Machine-learning estimates, not calculations

When the Sn monovacancy and Mg substituting for Sn on neighbouring sites in rutile SnO2 is calculated with ML-estimated HSE06, the binding energy of the -1 complex is 1.57 eV.

When C substituting for Al in the first coordination shell of a vacancy left by a missing N atom in wurtzite AlN (P63mc) is calculated with estimated HSE06, the pair binding energy for a Fermi level at mid-gap is 1.15 eV.

When a complex of an aluminum atom occupying a titanium site and iron substituting for titanium in tetragonal SrTiO3 (I4/mcm) is calculated with estimated HSE06, the association energy for Al_Ti(0) + Fe_Ti(+1) → Al_Ti–Fe_Ti(+1) is 0.29 eV.

We ran surrogate HSE06 on Si on N's site next to a vacancy of N in wurtzite GaN and found that its binding energy (positive if they attract) (Si_N(0) + v_N(+1) → Si_N–v_N(+1)) is 0.69 eV.

We ran ML-HSE06 on the first-neighbour pair formed by an extra Li atom between lattice sites and the Li_i defect in cubic diamond (C) and found that its binding energy (Fermi level at mid-gap) is -0.52 eV.

When Al at a Si site next to an extra, interstitial O atom in β-Si3N4 is calculated with ML-predicted HSE06, the binding energy (positive if they attract) (Al_Si(0) + O_i(0) → Al_Si–O_i(0)) is 0.73 eV.

We ran surrogate HSE06 on the Sr_In-Ti_Zn complex in crystalline InGaZnO4, with Ga and Zn ordered in rows and found that its binding energy (positive if they attract) (Sr_In(-1) + Ti_Zn(+2) → Sr_In–Ti_Zn(+1)) is 0.69 eV.

We ran surrogate HSE06 on a complex of aluminum at a gallium site and lithium at a gallium site in zinc-blende GaAs and found that its energy released by the reaction Al_Ga(0) + Li_Ga(-2) → Al_Ga–Li_Ga(-2) is -0.02 eV.